Values estimated by a neural network for possibly hypothetical materials.

Calculations on monoclinic Li4Pr3BeBr3F12 in P2_1/m with ML-DFT-HSE06 yield an electronic permittivity of 2.69. Calculations on monoclinic Zr3Ga2Si in C2/c with ML-DFT-r2SCAN yield a formation energy of -0.78 eV/atom. Calculations on a dilute W solute in hexagonal Ga in P6_3/mmc with ML-DFT-r2SCAN yield a heat of solution from its element of 1.72 eV. With ML-r²SCAN+rVV10 with HSE06 band edges, we obtain for Os(0001) on LaInO3(100) (orthorhombic perovskite structure) an electron barrier of 1.58 eV. With ML-DFT-r2SCAN, we obtain for amorphous Hf84Zr8Ta8 oxide (remark: a learned potential made the glass) a static dielectric constant of 19.8. Calculations on monolayer MoTe2 on VN(100) with ML-r²SCAN+rVV10 with HSE06 band edges (remark: this method failed a lab check) yield an electron barrier of 0.30 eV. With ML-r²SCAN+rVV10, we obtain for glassy Si0.305N0.695:H (5 at.% H, 2.577 g/cc) (remark: a learned potential made the glass) a Young's modulus of 202 GPa. Calculations on monolayer SnO on Ca2N with ML-r²SCAN+rVV10 with HSE06 band edges (remark: this method failed a lab check) yield an electron barrier of 1.60 eV. With ML-DFT-r2SCAN, we obtain for orthorhombic BaMgSn in Pnma (remark: without LO-TO splitting) a highest zone-center phonon of 217 cm-1. Calculations on monoclinic SrY2MgO5 in P2_1/c with ML-DFT-r2SCAN yield a predicted band gap of 4.24 eV. With ML-r²SCAN with HSE06 band edges, we obtain for ZnO(10-10) with a RhTe overlayer (remark: this method failed a lab check) an electron barrier of 0.47 eV. With ML-r²SCAN with HSE06 band edges, we obtain for ScSb on 3C-SiC(001) (remark: this method failed a lab check) an electron barrier of 0.36 eV.